Estimates, from a fitted model

For each compound: ML-estimated thermal conductivity κ [W/m·K]; ML-estimated bulk modulus K [GPa]
Zn0.96Cu0.04F2 5.5, 103
Cs₃F₁₇Sr₃Ti₂ 0.98, 36.0
Eu₂Re₆S₃.₃O₇.₇ (No. 167) 3.18, 134
Ge₄IrSi₃ 11.6, 107
Ba₄Ge₃S₁₀ 1.03, 35.1
KLuS₁.₉₅O₀.₀₅ 3.36, 51
BaFe₁.₈₉Mo₀.₁₁As₂ 2.38, 70
Ga₂LiNaSe₄ 2.17, 35.7
Zr₀.₇Y₀.₃O₁.₉₂₆ 3.02, 162
N4Ti3 7.1, 252
Zn0.7Mg0.3Se 4.23, 59
H₄LiN₃OS₃Si₃ 2.54, 28.4
BCs₅InNO₉P₂ 0.81, 35.6
BeGa1.98Cr0.02O4 (Pnma) 11.3, 210